# ML estimates for real and hypothetical materials (not calculations)

[an ML model of a dielectric-dependent hybrid with spin–orbit coupling] junction between β-AlGa0.5In0.5O3 and β-Al0.25In0.5Ga1.25O3 on β-Al0.5Ga1.5O3(001) (remark: this method failed a lab check): valence band offset Ev(β-AlIn0.5Ga0.5O3) − Ev(β-Al0.25In0.5Ga1.25O3) = -0.17 eV
[an ML model of a dielectric-dependent hybrid with spin–orbit coupling] junction between SrSnO3 and SrHf0.5Zr0.5O3 on SrZr0.5Ti0.5O3(001) (remark: this method failed a lab check): valence band offset Ev(SrSnO3) − Ev(SrZr0.5Hf0.5O3) = -0.20 eV
[an ML model of a dielectric-dependent hybrid with spin–orbit coupling] K0.5Na0.5NbO3/KTa0.25Nb0.75O3 on LaScO3(001) (remark: this method failed a lab check): valence band offset Ev(K0.5Na0.5NbO3) − Ev(KTa0.25Nb0.75O3) = 0.08 eV
[an ML model of a dielectric-dependent hybrid with spin–orbit coupling] junction between KTaO3 and SrZrO3 on SrTiO3(001) (remark: this method failed a lab check): valence band offset Ev(KTaO3) − Ev(SrZrO3) = 0.14 eV
[an ML model of a dielectric-dependent hybrid with spin–orbit coupling] SrSnO3/YAl0.5Lu0.5O3 on CaHfO3(001) (remark: this method failed a lab check): valence band offset Ev(SrSnO3) − Ev(YAl0.5Lu0.5O3) = -1.04 eV
[an ML model of a dielectric-dependent hybrid with spin–orbit coupling] junction between PbGe0.5Hf0.5O3 and BiY0.5Al0.5O3 on SrZr0.5Sn0.5O3(001) (remark: this method failed a lab check): valence band offset Ev(PbHf0.5Ge0.5O3) − Ev(BiAl0.5Y0.5O3) = 0.14 eV
[an ML model of a dielectric-dependent hybrid with spin–orbit coupling] junction between β-Al1.25In0.5Ga0.25O3 and β-In0.25Al0.75GaO3 on β-Ga2O3(001) (remark: this method failed a lab check): valence band offset Ev(β-Al1.25In0.5Ga0.25O3) − Ev(β-Al0.75In0.25GaO3) = -0.08 eV
[an ML model of a dielectric-dependent hybrid with spin–orbit coupling] junction between LaGaO3 and PbGeO3 on LSAT(001) (remark: this method failed a lab check): valence band offset Ev(LaGaO3) − Ev(PbGeO3) = -0.95 eV
[an ML model of a dielectric-dependent hybrid with spin–orbit coupling] junction between Sr0.5Pb0.5Zr0.5Hf0.5O3 and AgTaO3 on Sr0.5Pb0.5Zr0.5Hf0.5O3(001) (remark: this method failed a lab check): valence band offset Ev(Sr0.5Pb0.5Zr0.5Hf0.5O3) − Ev(AgTaO3) = 0.19 eV
[an ML model of a dielectric-dependent hybrid with spin–orbit coupling] junction between β-In0.5Al1.5O3 and β-Ga1.75In0.25O3 on β-Ga2O3(010) (remark: this method failed a lab check): valence band offset Ev(β-Al1.5In0.5O3) − Ev(β-In0.25Ga1.75O3) = -0.19 eV
[an ML model of a dielectric-dependent hybrid with spin–orbit coupling] junction between SrSnO3 and SrTi0.75Hf0.25O3 on LaScO3(001) (remark: this method failed a lab check): valence band offset Ev(SrSnO3) − Ev(SrHf0.25Ti0.75O3) = -0.77 eV
[an ML model of a dielectric-dependent hybrid with spin–orbit coupling] junction between SrSnO3 and KNb0.25Ta0.75O3 on Ba0.5Sr0.5TiO3(001) (remark: this method failed a lab check): valence band offset Ev(SrSnO3) − Ev(KTa0.75Nb0.25O3) = -0.49 eV
[an ML model of a dielectric-dependent hybrid with spin–orbit coupling] junction between PbTiO3 and Pb0.5Sr0.5TiO3 on KNbO3(001) (remark: this method failed a lab check): valence band offset Ev(PbTiO3) − Ev(Sr0.5Pb0.5TiO3) = 0.11 eV
[an ML model of a dielectric-dependent hybrid with spin–orbit coupling] Ba0.5Pb0.5HfO3/Sr0.5Pb0.5HfO3 on KNbO3(001) (remark: this method failed a lab check): valence band offset Ev(Ba0.5Pb0.5HfO3) − Ev(Sr0.5Pb0.5HfO3) = -0.18 eV
[an ML model of a dielectric-dependent hybrid with spin–orbit coupling] junction between PbSnO3 and KNbO3 on SrTiO3(001) (remark: this method failed a lab check): valence band offset Ev(PbSnO3) − Ev(KNbO3) = 0.58 eV
[an ML model of a dielectric-dependent hybrid with spin–orbit coupling] junction between PbSnO3 and LaScO3 on KTa0.5Nb0.5O3(001) (remark: this method failed a lab check): valence band offset Ev(PbSnO3) − Ev(LaScO3) = 0.46 eV
[an ML model of a dielectric-dependent hybrid with spin–orbit coupling] junction between Na0.5K0.5TaO3 and SrSn0.5Hf0.5O3 on NdScO3(001) (remark: this method failed a lab check): valence band offset Ev(K0.5Na0.5TaO3) − Ev(SrHf0.5Sn0.5O3) = 0.57 eV
[an ML model of a dielectric-dependent hybrid with spin–orbit coupling] junction between PbSnO3 and KTaO3 on Ba0.5Pb0.5Sn0.5Ti0.5O3(001) (remark: this method failed a lab check): valence band offset Ev(PbSnO3) − Ev(KTaO3) = 0.46 eV
[an ML model of a dielectric-dependent hybrid with spin–orbit coupling] PbHfO3/BaZr0.25Ti0.75O3 on PrScO3(001) (remark: this method failed a lab check): valence band offset Ev(PbHfO3) − Ev(BaZr0.25Ti0.75O3) = 0.79 eV
[an ML model of a dielectric-dependent hybrid with spin–orbit coupling] junction between KNbO3 and Sr0.5Pb0.5Sn0.5Ti0.5O3 on LaInO3(001) (remark: this method failed a lab check): valence band offset Ev(KNbO3) − Ev(Sr0.5Pb0.5Sn0.5Ti0.5O3) = -0.37 eV
[an ML model of a dielectric-dependent hybrid with spin–orbit coupling] junction between β-Al0.5In0.25Ga1.25O3 and β-Ga0.75Al1.25O3 on β-Ga2O3(−201) (remark: this method failed a lab check): valence band offset Ev(β-Al0.5In0.25Ga1.25O3) − Ev(β-Al1.25Ga0.75O3) = 0.43 eV
[an ML model of a dielectric-dependent hybrid with spin–orbit coupling] junction between β-Ga1.75In0.25O3 and β-Al0.25In0.25Ga1.5O3 on β-Al0.75In0.5Ga0.75O3(001) (remark: this method failed a lab check): valence band offset Ev(β-In0.25Ga1.75O3) − Ev(β-Al0.25In0.25Ga1.5O3) = -0.03 eV
[an ML model of a dielectric-dependent hybrid with spin–orbit coupling] junction between β-Al0.5In0.25Ga1.25O3 and β-In0.5Al0.5GaO3 on β-Al0.75In0.5Ga0.75O3(001) (remark: this method failed a lab check): valence band offset Ev(β-Al0.5In0.25Ga1.25O3) − Ev(β-Al0.5In0.5GaO3) = -0.08 eV
[an ML model of a dielectric-dependent hybrid with spin–orbit coupling] β-Al0.5In0.25Ga1.25O3/β-Al0.75Ga1.25O3 on β-Al0.75In0.25GaO3(−201) (remark: this method failed a lab check): valence band offset Ev(β-Al0.5In0.25Ga1.25O3) − Ev(β-Al0.75Ga1.25O3) = 0.26 eV
[an ML model of a dielectric-dependent hybrid with spin–orbit coupling] junction between SrTi0.75Sn0.25O3 and Ag0.5K0.5NbO3 on SrTiO3(001) (remark: this method failed a lab check): valence band offset Ev(SrSn0.25Ti0.75O3) − Ev(K0.5Ag0.5NbO3) = -0.57 eV
[an ML model of a dielectric-dependent hybrid with spin–orbit coupling] junction between β-Al1.25In0.25Ga0.5O3 and β-Ga1.5In0.5O3 on β-Ga2O3(001) (remark: this method failed a lab check): valence band offset Ev(β-Al1.25In0.25Ga0.5O3) − Ev(β-In0.5Ga1.5O3) = -0.36 eV
[an ML model of a dielectric-dependent hybrid with spin–orbit coupling] junction between BaTi0.75Sn0.25O3 and BaTiO3 on KTaO3(001) (remark: this method failed a lab check): valence band offset Ev(BaSn0.25Ti0.75O3) − Ev(BaTiO3) = -0.33 eV
[an ML model of a dielectric-dependent hybrid with spin–orbit coupling] β-In0.25Ga1.75O3/β-Al1.5In0.5O3 on β-Al1.25In0.5Ga0.25O3(010) (remark: this method failed a lab check): valence band offset Ev(β-In0.25Ga1.75O3) − Ev(β-Al1.5In0.5O3) = 0.21 eV
[an ML model of a dielectric-dependent hybrid with spin–orbit coupling] junction between β-Ga0.5Al1.5O3 and β-Ga2O3 on β-Ga2O3(010) (remark: this method failed a lab check): valence band offset Ev(β-Al1.5Ga0.5O3) − Ev(β-Ga2O3) = -0.12 eV
[an ML model of a dielectric-dependent hybrid with spin–orbit coupling] junction between PbSnO3 and BaTiO3 on SrTiO3(001) (remark: this method failed a lab check): valence band offset Ev(PbSnO3) − Ev(BaTiO3) = 0.27 eV
[an ML model of a dielectric-dependent hybrid with spin–orbit coupling] junction between BaSnO3 and KNbO3 on SrZr0.75Hf0.25O3(001) (remark: this method failed a lab check): valence band offset Ev(BaSnO3) − Ev(KNbO3) = -0.66 eV
[an ML model of a dielectric-dependent hybrid with spin–orbit coupling] junction between Y0.5La0.5ScO3 and Pb0.5Sr0.5TiO3 on Ba0.5Pb0.5Zr0.5Ti0.5O3(001) (remark: this method failed a lab check): valence band offset Ev(La0.5Y0.5ScO3) − Ev(Sr0.5Pb0.5TiO3) = -0.89 eV